Estimates, from a fitted model

# ML-estimated work function [electronvolts]; ML-estimated thermal conductivity [W/(m K)]; ML-estimated mean atomic volume [Å³]
La0.5Sr0.5B6: 2.63 40.2 10.1
Fe0.81Cr0.19Sb2: 4.66 2.26 21
Ce0.5Nd0.5Lu5.87: 3.18 7.7 30
TlBi0.41Sb0.59Te2: 4.76 0.80 33
AsCl4Eu2Hg2I: 4.14 0.61 29